This document contains no calculations or measurements, only machine-learned estimates of what each named method would give. Some random noise has been added.

Here the pair binding strength (energy by which the neutral pair lies below its separate neutral constituents) for Y substituting for Si next to the Na_Si substitutional defect in HfSiO4 (I41/amd) is given by ML-estimated HSE06 as 0.7 eV.
Our ML-estimated HSE06 estimate of the neutral-pair binding energy (positive when the pair is more stable than its separate neutral parts) for a pair of adjacent defects in zinc-blende InP comprising the S-on-P substitution and the O_i defect is 0.57 eV.
For the binding energy for interstitial vanadium with the Cl-on-F substitution as its nearest neighbour in CaF2 (Fm-3m) (remark: all defects neutral), the ML-estimated HSE06 value is 0.16 eV.
ML-estimated HSE06 predicts the defect-defect binding energy for one Pd atom in place of a host Hf atom and an interstitial Sc atom in adjacent positions in the monoclinic HfO2 lattice (remark: all defects neutral) to be about 7.1 eV.
Q: What is the ML-estimated HSE06 pair dissociation energy (energy needed to split the neutral pair into isolated neutral defects) for Bi occupying one O site in the first coordination shell of Se occupying one O site in rutile GeO2? A: 0.0 eV.
Checked the ML-estimated HSE06 neutral-pair binding energy for the 1NN complex of an interstitial Cr atom with a single C interstitial in GaAs (F-43m) and got about 3.2 eV.
Modelling O occupying one N site with one Co atom in an interstitial position as its nearest neighbour in cubic BN with ML-estimated HSE06, one finds that the neutral-pair binding energy is about 2.35 eV.
The ML-estimated HSE06 functional places the pair stabilization energy (energy saved by combining two neutral defects into a neutral complex) for the nearest-neighbour pair of C on the N sublattice and As at a site normally held by N in wurtzite AlN at 0.4 eV.
The pairing energy (isolated neutral defects minus neutral pair, positive if bound) that ML-estimated HSE06 assigns to quartz-type GeO2 with the S_i defect sitting right next to substitutional Sb on the Ge site is 3.1 eV.
For the binding energy (separated minus paired, all defects neutral) of the first-neighbour pair formed by Al at an interstitial site and one Al atom in place of a host Hf atom in HfO2 (P21/c), ML-estimated HSE06 yields 6.32 eV.
